1. FCoGeO2 (Iba2, No. 45): ML-r2SCAN ΔEf -1.60 eV atom⁻¹